A fitted model's guesses for materials that may not exist (not simulated directly).

ML-r2SCAN run on Si3 Ta5(213) surface (No. 140) finished: r2SCAN-calculated fluorine adsorption energy ΔE_F = -2.43 eV
ML-r2SCAN run on Ag2 Er1 Si2(112) surface (No. 139) finished: H₂O adsorption energy (r2SCAN) = -0.92 eV
ML-BEEF-vdW, on RPBE's structures run on Ag8 Bi1 Ca3(0001) surface (No. 160) finished: E_ads(H) from BEEF-vdW = -0.21 eV
an ML model of the study of adsorption in HSE06+D4 (starting from r2SCAN's structures) run on As2 Co2 Si1 W1(201̄) surface (No. 12) finished: ΔE_ads(CO) at the HSE06-D4 level = -1.84 eV
an ML model of the study of adsorption in HSE06 (starting from r2SCAN+rVV10's structures) run on Cs3C15Te17 (P63/m), (10-10) surface finished: HSE06-calculated sulfur adsorption energy ΔE_S = 0.06 eV
ML-r2SCAN run on Co1 Ir3(112) surface (No. 139) finished: r2SCAN-calculated fluorine adsorption energy ΔE_F = 0.07 eV
ML-BEEF-vdW, on RPBE's structures run on B4 Ga1 Mg1(101̄1) surface (No. 164) finished: E_ads(N) from BEEF-vdW = -0.73 eV
ML-BEEF-vdW, on RPBE's structures run on Ga1 Ti2 V2(010) surface (No. 65) finished: E_ads(H) from BEEF-vdW = -0.76 eV
ML-RPBE run on Ca2 Hf1 Ir3 N3 Sc1 Ti2(011̄2) surface (No. 156) finished: energy of adsorption of CO (GGA-RPBE) = -2.14 eV
ML-RPBE run on Zr3TiN (P-1), (10-1) surface finished: nitrogen adsorption energy calculated with the RPBE functional = -3.12 eV
ML-r2SCAN run on Mn1 Nb2 O6(011) surface (No. 14) finished: r2SCAN-calculated hydrogen adsorption energy ΔE_H = 0.34 eV
ML-RPBE run on B6 Co21 Y2(111) surface (No. 225) finished: oxygen adsorption energy calculated with the RPBE functional = -0.94 eV
an ML model of the study of adsorption in HSE06+D4 (starting from r2SCAN's structures) run on IrLiB (Fdd2), (110) surface finished: adsorption energy ΔE_H calculated with HSE06+D4 = -1.18 eV
an ML model of the study of adsorption in HSE06+D4 (starting from r2SCAN's structures) run on Ge1 Ru5(0001) surface (No. 164) finished: ΔE_ads(OH) at the HSE06-D4 level = 0.08 eV
an ML model of the study of adsorption in HSE06 (starting from r2SCAN's structures) run on Se4 V1(110) surface (No. 124) finished: HSE06-calculated hydrogen adsorption energy ΔE_H = 0.48 eV
ML-RPBE run on MoAlSi (C2), (20-1) surface finished: energy of adsorption of OH (GGA-RPBE) = -0.82 eV